* amorphous C-H-B (21 at.% H and 11 at.% B, balance C, mass density 1.926 g cm⁻³): ML-r²SCAN+rVV10 (remark: a learned potential made the glass) E_form 0.31 eV per atom
* hexagonal Zr (P6_3/mmc), dilute Fe impurity: ML-r²SCAN enthalpy of solution from the pure element 1.05 eV